Estimates, from a fitted model

# ML-estimated volume per atom [Å³ per atom]; ML-estimated bulk modulus K [GPa]; ML-estimated highest zone-center phonon frequency [cm⁻¹]; ML-estimated characteristic Debye temperature [K]
HfC₈Br₃.₉₅Cl₀.₀₅O₂ | 23 12 2200 163
Li₂BLuF₈ | 11.4 60 910 350
Al₅W | 15.5 130 400 541
Sr₄Co₃ | 34 20 260 151
CaCrCuSe2Te | 22 52 280 233
Nd₀.₉₅Y₀.₀₅P₂H₂CO₆ | 12.4 50 2200 366
Tb₂YNbS₇ | 21 79 410 312
YbSbS4 | 23 42 390 225
Sm4O3N2 | 16.1 120 540 343
CoK4CPO4 | 18.8 33 1400 289
Zn4H2CO4F6 | 10.6 71 2200 374
MoAg(PS₃)₂ | 21 28 650 223
SrMoCl₆ | 26 21 370 189
BaBNO | 15.0 72 1700 271
LiPH₈O₇ | 8.9 27 3300 429
Rb3Fe2Cl7O2 | 26 16 650 174
NdH2IO2 (P21/m) | 15.9 41 2400 251
Ba₁₃H₃S₂N₂F₂ (P-1) | 32 24 520 147
Cs₃AuP₂O₈ (P-1) | 19.2 24 1100 193
YAgGeTe₄ | 30 31 220 167
Cs₄ZnW₃S₁₂ | 30 16 510 153
K₂PdBr₃.₁₂Cl₀.₈₈ | 33 13 290 155
BaRu2O5 | 13.8 100 710 338
FeSb₂Se₄ | 25 32 250 176